- Rb3NbSe4 (Pnma): ML-r2SCAN+rVV10 shifted to the HSE06 gap direct absorption onset at α = 10 μm⁻¹ 3.03 eV
- Ca3HfZr2N6 (C2/m), interstitial hydrogen (H_i): ML-HSE06 hybrid DFT (remark: further charges may be stable) Ec − ε(+1/0) 0.00 eV